formula	symmetry	functional	remark	highest phonon wavenumber at q = 0 (without LO–TO splitting) [cm⁻¹]
RbLa₂NbO₆	P2₁/c, No. 14	ML-r2SCAN	without LO-TO splitting	735
Rb₂NaMnO₄	P2₁/m, No. 11	ML-r2SCAN+U	without LO-TO splitting	833
ZrNb₂Rh₂O₁₀	P1̄, No. 2	ML-r2SCAN	without LO-TO splitting	808
BiLaTe₃	R3m, No. 160	ML-r2SCAN+rVV10	without LO-TO splitting	149